Estimated by a model fitted to DFT

When a cubic LaRh₂(110)/cubic Si(110) junction is calculated with ML-r2SCAN+rVV10 (remark: this method failed a lab check: work of separation), the work of separation is 3.72 J/m².

When an α-Th(100)/monoclinic TaSe₃(10-2) junction is calculated with ML-r2SCAN+rVV10, the work of separation is 2.83 J/m².